Crystal	Symmetry	Functional	Interband imaginary permittivity ε″ at 1 eV
Ti2SbTe2	P6/mmm	ML-r2SCAN+rVV10	19.4
trigonal Zn₂LaAs₂	P-3m1	ML-r2SCAN meta-GGA	6.2
orthorhombic Ni₁₀SrP₆	Pnma	ML-r2SCAN meta-GGA	36.3
tetragonal Au₂Pd₄Ge₃Zn	P-4m2	ML-r2SCAN meta-GGA	35.3
rhombohedral MnV₃Nb₂	R-3m	ML-r2SCAN meta-GGA	40.9
orthorhombic Pd₂In₃Al₉Sr₄	Cmmm	ML-r2SCAN meta-GGA	32.5
trigonal SbTe₂	P-3m1	ML-r2SCAN+rVV10	16.1
monoclinic RhLaGe	P2₁/c	ML-r2SCAN meta-GGA	29.3
orthorhombic Mo₅Sc₇	Cmmm	ML-r2SCAN meta-GGA	40.7
Ni2Zn9	P2/m	ML-r2SCAN meta-GGA	29.9
rhombohedral Rh₂Y₄O	R-3m	ML-r2SCAN+rVV10	29.3
monoclinic Ga₈Si	C2/m	ML-r2SCAN meta-GGA	60
rhombohedral SnPd₆Eu₂P	R-3m	ML-r2SCAN meta-GGA	26.3
orthorhombic Rh₃ZrSi₂	Imm2	ML-r2SCAN meta-GGA	28.9
cubic Ni₃Fe₂₁V₁₈Lu₄Tm₂	Pm-3	ML-r2SCAN meta-GGA	43.9
Pt2PS	P-6m2	ML-r2SCAN meta-GGA	24.2